According to ML-HSE06 with spin–orbit coupling, the junction between In0.3125Ga0.6875Sb and In0.0625Ga0.9375As, (001) orientation, at the in-plane lattice constant of GaAs has an estimated band gap of In0.3125Ga0.6875Sb of 0.269 eV.
At the ML-HSE06 with spin–orbit coupling level, Zn0.625Mg0.375S/MgS on GaAs(001) shows an estimated band gap of Zn0.625Mg0.375S of 3.38 eV.
At the ML-HSE06 with spin–orbit coupling level, the junction between Hg0.4375Mg0.5625Se and Zn0.5Mg0.5Se0.625Te0.375, (001) orientation, at the in-plane lattice constant of ZnTe shows an estimated band gap of Hg0.4375Mg0.5625Se of 1.54 eV.
According to ML-HSE06 with spin–orbit coupling, Mg0.0625Zn0.9375O/ZnO on ZnO(0001) has an estimated band gap of Mg0.0625Zn0.9375O of 2.61 eV.
At the ML-HSE06 with spin–orbit coupling level, the junction between MgTe and Zn0.8125Cd0.1875Te, (001) orientation, at the in-plane lattice constant of MgS0.1875Te0.8125 shows an estimated band gap of MgTe of 3.01 eV.
At the ML-HSE06 with spin–orbit coupling level, InP/Cd0.9375Mg0.0625S0.3125Se0.5625Te0.125 on GaSb(001) shows an estimated band gap of InP of 0.95 eV.
According to ML-HSE06 with spin–orbit coupling, the junction between Zn0.75Cd0.25S0.75Te0.25 and In0.5625Ga0.4375P, (001) orientation, at the in-plane lattice constant of GaAs has an estimated band gap of Zn0.75Cd0.25S0.75Te0.25 of 1.96 eV.
According to ML-HSE06 with spin–orbit coupling, the junction between Al0.9375Ga0.0625As0.5625P0.4375 and In0.8125Al0.1875P, (001) orientation, at the in-plane lattice constant of InP has an estimated band gap of Al0.9375Ga0.0625As0.5625P0.4375 of 1.50 eV.
At the ML-HSE06 with spin–orbit coupling level, the junction between In0.6875Ga0.3125As and Zn0.375Mg0.625Se0.875Te0.125, (110) orientation, at the in-plane lattice constant of In0.75Ga0.25As shows an estimated band gap of In0.6875Ga0.3125As of 0.413 eV.
According to ML-HSE06 with spin–orbit coupling, the junction between Al0.4375Ga0.5625N and In0.0625Al0.3125Ga0.625N, (0001) orientation, at the in-plane lattice constant of GaN has an estimated band gap of Al0.4375Ga0.5625N of 4.01 eV.
According to ML-HSE06 with spin–orbit coupling, the junction between Si0.75Ge0.25 and Si0.90625Sn0.09375, (001) orientation, at the in-plane lattice constant of Si0.5Ge0.5 has an estimated band gap of Si0.75Ge0.25 of 0.88 eV.
At the ML-HSE06 with spin–orbit coupling level, GaN/In0.375Al0.5Ga0.125N on Al0.1875Ga0.8125N(10−10) shows an estimated band gap of GaN of 3.34 eV.